Machine-learning estimates, not calculations

1. HfSiO4 in I41/amd, F on O's site next to Si on Hf's site: estimated DFT-HSE06 E$_b$ (neutral defects, positive = bound) 2.23 eV
2. monoclinic zirconium dioxide in No. 14, complex of a Zn substitutional on Zr and an O interstitial: ML-predicted DFT-HSE06 (remark: shallow levels aren't counted) ε(-2/-4) − E$_v$ 2.91 eV
3. alpha-quartz SiO2 in P3221, Be on Si's site next to interstitial Li: estimated DFT-HSE06 (remark: shallow levels aren't counted) E$_c$ − ε(0/-1) 6.02 eV
4. indium(III) phosphide, P-vacancy-assisted migration of P-site Te, -2 charge state: surrogate DFT-r2SCAN migration barrier 2.72 eV
5. zinc(II) oxide, complex of an In substitutional on Zn and a Ta substitutional on Zn: estimated DFT-HSE06 (remark: shallow levels aren't counted) ε(+3/+2) − E$_v$ 1.72 eV
6. zinc telluride, complex of a Cu substitutional on Zn and a Re substitutional on Zn: ML-predicted DFT-HSE06 (remark: shallow levels aren't counted) E$_c$ − ε(0/-1) 0.81 eV
7. o-hafnia in No. 29, complex of a C substitutional on O and Cu at an interstitial site: estimated DFT-HSE06 E$_b$ (neutral defects, positive = bound) 3.5 eV
8. germanium, complex of N on a lattice site and F at an interstitial site: estimated DFT-HSE06 E$_b$ (N$_{\mathrm{Ge}}^{-1}$ + F$_{\mathrm{i}}^{-1}$ → (N$_{\mathrm{Ge}}$–F$_{\mathrm{i}}$)$^{-2}$, positive = bound) 0.31 eV